Output of a DFT surrogate for possibly hypothetical materials.

| Formula | Space group | Functional | Heat of formation [eV/atom] |
|---|---|---|---|
| KLaW2O8 | I-4 | ML-r2SCAN meta-GGA | -2.78 |
| Ti₂Ta₄N₅ | R3̄m, no. 166 | ML-r2SCAN meta-GGA | -1.41 |
| Ga₇Ag₃Se₃S₆O₃ | I4/m, no. 87 | ML-r2SCAN meta-GGA | -0.89 |
| Li2CoIn8 | P4/mmm | ML-r2SCAN meta-GGA | -0.11 |